Machine-learning estimates, not calculations

| compound | functional | remark | work of separation per unit area [J/m^2] |
|---|---|---|---|
| NiPS3 (001) (C2/m) on MgMoN2 (0001) (P63/mmc) | surrogate r2SCAN+rVV10 | - | 1.2 |
| Pt (100) (Fm-3m) on Li2O (111) (Fm-3m) | surrogate r2SCAN+rVV10 | this method failed a lab check: work of separation | 1.1 |
| Zr2Ni (110) (I4/mcm) on Al4CO4 (110) (Cmc21) | surrogate r2SCAN+rVV10 | this method failed a lab check: work of separation | 2.3 |
| AlF3 (01-12) (R-3c) on Ba2ZrS4 (001) (I4/mmm) | surrogate r2SCAN+rVV10 | - | 0.8 |
| TaAs2 (20-1) (C2/m) on Au (100) (Fm-3m) | surrogate r2SCAN+rVV10 | - | 1.9 |
| Pt (111) (Fm-3m) on TaO2 (100) (P42/mnm) | surrogate r2SCAN+rVV10 | - | 2.4 |
| Fe3Al2Si4 (010) (Cmcm) on KI (110) (Fm-3m) | surrogate r2SCAN+rVV10 | this method failed a lab check: work of separation | 0.5 |
| SrTiN2 (001) (P4/nmm) on Cu3VS4 (100) (P-43m) | surrogate r2SCAN+rVV10 | - | 1.4 |
| AgCoO2 (10-10) (P63/mmc) on MnO2 (110) (P42/mnm) | surrogate r2SCAN+rVV10 | - | 0.9 |
| Fm-3m PbSe(110) on Fd-3m Si(110) | surrogate r2SCAN+rVV10 | - | 1.2 |
| P21/m NbSe3(10-1) on Fm-3m Ir(111) | surrogate r2SCAN+rVV10 | - | 1.4 |
| AlAs (100) (F-43m) on InGaAs2 (001) (P-4m2) [zincblende (100)] | surrogate r2SCAN+rVV10 | - | 1.7 |